formula & space group & system & method & E$_{surf}$ [J/m²] \\
\hline
KRb3Cd4Cl12 & Im-3 & (211) surface & ML-r2SCAN+rVV10 & 0.39 \\
NiSnO$_3$ (150) surface & Cmcm, No. 63 & - & ML-r²SCAN & 1.27 \\
ZrCu3 & Pmmn & (001) surface & ML-r²SCAN & 1.74 \\
Ni$_2$Sc$_2$O$_5$ (01-18) surface & R3m, No. 160 & - & ML-r²SCAN & 1.28 \\
InGe$_2$As (122) surface & Pmn2$_1$, No. 31 & - & ML-r2SCAN+rVV10 & 0.85 \\
HoHfVO$_6$ (2-1-12) surface & P312, No. 149 & - & ML-r²SCAN & 0.92 \\
Ag$_2$SnZnCl$_4$ (310) surface & I-42m, No. 121 & - & ML-r²SCAN & 0.10 \\
Sr$_4$In$_2$Te$_2$S$_5$ (110) surface & P4/mbm, No. 127 & - & ML-r2SCAN+rVV10 & 0.66 \\